ML-HSE predicts that RbCd2F8 (P-1, triclinic) has an estimated electronic band gap of 1.44 eV.